Estimates, from a fitted model

For each compound: ML-estimated band gap [eV]; ML-estimated volume per atom [Å³/atom]
LiCdSb, 0.62 24.1
CsSnI0.56Cl2.44 (Pnma, no. 62), 2.4 36.2
Si0.01Ge0.99, 0.72 22.7
RbCeS4Si, 2.9 26.1
Tl3Ta2AsS11, 1.8 24.8
InBi0.95Sb0.05O3, 2.8 13.97
CsAsS2, 2.6 31.7
Ba0.96Pb0.04Li2GeSe4, 2.4 25.4